Estimated by a model fitted to DFT

ML-HSE06 gives a nearest-neighbor pair of an Y_Ga substitution and Li in place of one Ga atom in hexagonal GaN a binding energy (positive if they attract) (between neutral defects) of 0.35 eV. ML-r2SCAN predicts that B migration by the interstitial mechanism in LaAlO3 (R-3c) (rhombohedral, charge -1) has an activation energy for migration of 1.85 eV. ML-r2SCAN gives the -2 state of diffusing C interstitials in SiO2 (α-quartz) a migration barrier of 2.06 eV. ML-estimated HSE06 predicts that a complex of Ca on the Ga site and substitutional N on the O sublattice in InGaZnO4 (P2/m) (an ordered alloy) has a complex binding energy, Ca_Ga(-1) + N_O(0) → Ca_Ga–N_O(-1) of -0.27 eV. ML-HSE06 predicts that the Te-on-Si substitution in the first coordination shell of the Co_i defect in silicon has a binding energy (attraction positive) for Te_Si(+1) + Co_i(+1) → Te_Si–Co_i(+2) of -0.22 eV. ML-estimated HSE06 predicts that Cd on Al's site next to Cd on Al's site in theta-Al2O3 (C2/m) has a binding energy (positive if they attract) (Fermi level at the conduction band's bottom) of -0.53 eV. ML-predicted HSE06 gives P on O's site next to Si on Ce's site in fluorite CeO2 (remark: shallow levels aren't counted) an energy of the +7/+5 transition above the valence band top of 1.09 eV. surrogate HSE06 gives a single C interstitial next to Sc at a site normally held by Ge in α-quartz GeO2 (P3121) (remark: shallow levels aren't counted) a position of the +1/0 level above the VBM of 3.98 eV. ML-r2SCAN predicts that the Au_Ti-V_Ti pair in rock-salt TiC has a migration energy of 5.4 eV. ML-HSE06 gives the Se_N-Cr_i complex in beta-Si3N4 (P63/m) (remark: shallow levels aren't counted) a +2/+1 thermodynamic level (from VBM) of 2.53 eV. ML-estimated r2SCAN predicts that Cd on Si moving with a neighbouring V_Si in C54 TiSi2 has an energy barrier for diffusion (excluding formation) of 1.29 eV. surrogate HSE06 gives Te on O's site next to Ti on Hf's site in monoclinic HfO2 (P21/c) a charge-conserving binding energy for Te_O(0) + Ti_Hf(0) → Te_O–Ti_Hf(0) of 1.09 eV.